Output of a DFT surrogate for materials that may not exist (not simulated directly)

crystal & symmetry & case & theory & remark & IP [eV] \\
\hline
BAlTe$_3$(3 1 0) surface & Cc, #9 & from the bulk band edges & ML-r2SCAN+rVV10 & - & 5.20 \\
RbSrAuTe(1 1 1) surface & P4/mmm, #123 & from the bulk band edges & ML-r2SCAN & - & 3.84 \\
Ba2SiO4 & Pnma & (001) surface, from the bulk band edges & ML-r2SCAN & - & 4.35 \\
Hf$_3$(AsO$_4$)$_4$(O$_2$)$_2$(0 0 1) surface & P$\bar{1}$, #2 & from the bulk band edges & ML-r2SCAN & - & 8.09 \\
LuCrO$_3$(1 0 0) surface & Pnma, #62 & from the bulk band edges & ML-HSE06 & - & 6.40 \\
SrZrO$_3$(1 0 0) surface & I4/mcm, #140 & from the bulk band edges & ML-HSE06 & - & 7.06 \\
LaCuMg2Se4 & Cm & (10-1) surface, from the bulk band edges & ML-HSE06 & - & 5.33 \\
MgTeSe(5 1 $\bar{2}$) surface & C2/m, #12 & from the bulk band edges & ML-HSE06 & - & 5.42 \\
BiScSe3 & P21/m & (10-2) surface, from the bulk band edges & ML-r2SCAN+rVV10 & - & 5.64 \\
As & Fd-3m & (111) surface, from the bulk band edges & ML-r2SCAN & - & 5.06 \\
BaTe(1 1 0) surface & Fm$\bar{3}$m, #225 & from the bulk band edges & ML-r2SCAN+rVV10 & - & 4.60 \\
NaBiO$_3$(1 0 1) surface & C2/m, #12 & from the bulk band edges & ML-r2SCAN & - & 6.95 \\
BaSrNb$_2$O$_7$(0 1 1) surface & Immm, #71 & from the bulk band edges & ML-r2SCAN & - & 6.16 \\
Ba2LaBiSe4 & P2/m & (10-2) surface, from the bulk band edges & ML-HSE06 & - & 4.06 \\
NdAlO3 & Pmmm & (110) surface, from the bulk band edges & ML-HSE06 & 4f levels left out & 7.56 \\
Li$_4$ZrO$_4$(1 5 1) surface & Cmcm, #63 & from the bulk band edges & ML-HSE06 & - & 6.39 \\
FeSnSi2O6 & C2/c & (100) surface, from the bulk band edges & ML-HSE06 & - & 5.15 \\
C7H7IrO5U & P-1 & (01-2) surface, from the bulk band edges & ML-r2SCAN+rVV10 & - & 6.22 \\
Ga$_4$Se$_3$(1 1 0) surface & P2$_1$/c, #14 & from the bulk band edges & ML-r2SCAN+rVV10 & - & 4.92 \\
CsSbS2 & P21/c & (010) surface, from the bulk band edges & ML-r2SCAN+rVV10 & - & 4.55 \\
Ag$_2$CaO$_2$(1 0 0) surface & C2/c, #15 & from the bulk band edges & ML-r2SCAN & - & 4.60 \\
Ba$_5$Ru$_2$O$_{10}$(10$\bar{1}$0) surface & P6$_3$/mmc, #194 & from the bulk band edges & ML-HSE06 & - & 3.87 \\
SrMnPF(1 0 0) surface & P4/nmm, #129 & from the bulk band edges & ML-r2SCAN & - & 3.61 \\
LiCd$_2$InTe$_4$(1 1 1) surface & I$\bar{4}$2m, #121 & from the bulk band edges & ML-r2SCAN+rVV10 & - & 5.62 \\